Rough figures, taken from calculations and perturbed at random

We ran approximate HSE06 on the first-neighbour pair formed by Ga at a site normally held by Si and one S atom in place of a host O atom in quartz (SiO2) (P3221) and found that its defect-pair binding energy for Ga_Si(+1) + S_O(+1) → Ga_Si–S_O(+2) is 4.1 eV.
When substitutional N on the O site in the first coordination shell of the Zr_In substitutional defect in bixbyite In2O3 is calculated with approximate HSE06, the pair binding energy for a Fermi level at mid-gap is -0.32 eV.
We ran approximate HSE06 on Si at a site normally held by Hf next to substitutional Si on the Hf site in polar orthorhombic HfO2 (remark: the host may rearrange around Si_Hf–Si_Hf(+2)) and found that its binding energy (positive if they attract) (Si_Hf(+1) + Si_Hf(+1) → Si_Hf–Si_Hf(+2)) is 0.24 eV.
When N at an O site paired with a vacant Al site in θ-Al2O3 is calculated with approximate HSE06 (remark: N_O–v_Al(-4) may not be converged; N_O–v_Al can rearrange into a lower defect; v_Al(-3) may not be converged), the binding energy of the pair in charge state -4 is -1.08 eV.